Surrogate-model predictions

ML-estimated HSE06 predicts that the silicon-tantalum pair (SiAl–TaAl) in α-Al2O3 (R-3c, rhombohedral) has a pair binding energy for (Si_Al–Ta_Al)•• from Si_Al• + Ta_Al• (isolated defects minus complex) of -0.25 eV.